According to ML-r2SCAN, amorphous Si92Zr8 oxynitride with 28% N (remark: a learned potential made the glass) has a static dielectric constant ε0 of 5.85.

According to ML-r2SCAN, Ge–Ba–O glass (28.3 at.% Ge, 7.5 at.% Ba and 64.2 at.% O) (remark: a learned potential made the glass) has a static dielectric constant ε0 of 9.0.

According to ML-r2SCAN, P–Ta–O glass (14.9 at.% P, 13.7 at.% Ta and 71.4 at.% O) (remark: a learned potential made the glass) has a static dielectric constant ε0 of 10.9.

According to ML-r2SCAN, GeSbTeSe glass (atomic ratio Ge:Sb:Te:Se = 12:12:40:36) (remark: a learned potential made the glass) has a static dielectric constant ε0 of 21.8.

At the ML-r2SCAN level, amorphous Si22Ge17Sb5Se56 (remark: a learned potential made the glass) shows a static dielectric constant ε0 of 10.4.

According to ML-r2SCAN, amorphous Al57Si22La21 oxynitride with 9% N (remark: a learned potential made the glass) has a static dielectric constant ε0 of 11.2.

According to ML-r2SCAN, Al–Sr–Si–O–N glass (26.9 at.% Al, 13 at.% Sr, 6.5 at.% Si, 27.9 at.% O and 25.7 at.% N) (remark: a learned potential made the glass) has a static dielectric constant ε0 of 10.8.

At the ML-r2SCAN level, Pb–Ti–La–W–O glass (17.4 at.% Pb, 12 at.% Ti, 5.4 at.% La, 3.9 at.% W and 61.2 at.% O) (remark: a learned potential made the glass) shows a static dielectric constant ε0 of 22.9.

At the ML-r2SCAN level, amorphous In44Al37Mg19 oxide (remark: a learned potential made the glass) shows a static dielectric constant ε0 of 12.1.

At the ML-r2SCAN level, amorphous Si45P41B14 oxide (remark: a learned potential made the glass) shows a static dielectric constant ε0 of 4.25.

According to ML-r2SCAN, AsSbS glass (atomic ratio As:Sb:S = 27:42:31) (remark: a learned potential made the glass) has a static dielectric constant ε0 of 25.7.

At the ML-r2SCAN level, GeAsTe glass (atomic ratio Ge:As:Te = 20:26:54) (remark: a learned potential made the glass) shows a static dielectric constant ε0 of 21.8.

According to ML-r2SCAN, Hf–Zr–Si–Sr–O glass (17.8 at.% Hf, 6.6 at.% Zr, 5.6 at.% Si, 4.9 at.% Sr and 65 at.% O) (remark: a learned potential made the glass) has a static dielectric constant ε0 of 15.6.

At the ML-r2SCAN level, Pb–Ti–W–O glass (28 at.% Pb, 6.5 at.% Ti, 6.1 at.% W and 59.3 at.% O) (remark: a learned potential made the glass) shows a static dielectric constant ε0 of 21.7.

At the ML-r2SCAN level, Zr–Ta–Ge–Nb–O glass (11.2 at.% Zr, 10 at.% Ta, 7.5 at.% Ge, 2.5 at.% Nb and 68.8 at.% O) (remark: a learned potential made the glass) shows a static dielectric constant ε0 of 16.4.

According to ML-r2SCAN, SnHfGeSe glass (atomic ratio Sn:Hf:Ge:Se = 31:31:22:16) (remark: a learned potential made the glass) has a static dielectric constant ε0 of 22.4.

According to ML-r2SCAN, In–Hf–Sn–Zn–O glass (14.2 at.% In, 10.5 at.% Hf, 9.8 at.% Sn, 1.8 at.% Zn and 63.7 at.% O) (remark: a learned potential made the glass) has a static dielectric constant ε0 of 16.5.

According to ML-r2SCAN, Al–Sr–W–O glass (16.2 at.% Al, 9.7 at.% Sr, 10.1 at.% W and 64.1 at.% O) (remark: a learned potential made the glass) has a static dielectric constant ε0 of 9.3.

At the ML-r2SCAN level, Zr–Y–La–O glass (20.5 at.% Zr, 10.4 at.% Y, 5 at.% La and 64.1 at.% O) (remark: a learned potential made the glass) shows a static dielectric constant ε0 of 22.7.

According to ML-r2SCAN, Si–Zr–P–O glass (27.1 at.% Si, 4.3 at.% Zr, 1.7 at.% P and 66.9 at.% O) (remark: a learned potential made the glass) has a static dielectric constant ε0 of 4.77.

According to ML-r2SCAN, Zr–Mg–Hf–O–N glass (15.9 at.% Zr, 12.4 at.% Mg, 10.5 at.% Hf, 53.2 at.% O and 8 at.% N) (remark: a learned potential made the glass) has a static dielectric constant ε0 of 20.3.

According to ML-r2SCAN, amorphous Si55N13C17H15 at 2.764 g/cm³ (remark: a learned potential made the glass) has a static dielectric constant ε0 of 13.9.

According to ML-r2SCAN, amorphous C63Sb31B6 at 2.400 g/cm³ (remark: a learned potential made the glass) has a static dielectric constant ε0 of 16.7.

According to ML-r2SCAN, Ta3Se2 glass (remark: a learned potential made the glass) has a static dielectric constant ε0 of 18.4.